## PTeCl (space group P2_1/c)
ML-r2SCAN+rVV10 results
energy difference between the first and second conduction bands: 0.03 eV